## intermetallic Sr₂MgAl in R3m, rhombohedral
ML-r2SCAN+rVV10 results
remark: probably metallic, and in good metals electrons carry most of the heat
amorphous limit of the lattice thermal conductivity: 0.426 W/(m·K)